Estimates from a network trained on simulations (not first-principles results)

TiHSeI (space group #160) was studied in ML-HSE06, where its estimated least direct gap equals 2.07 eV.

Within ML-r2SCAN, Hf3BC (space group #63) is found to have a vibrational free energy (1000 K) of -288 meV/atom.

LaPoF (space group P63/mmc) was studied in ML-r2SCAN, where its electron polaron binding equals 25 meV.

Within ML-r2SCAN, Y7Ga3 (space group #186) is found to have an interband ε2 (5 eV) of 6.05.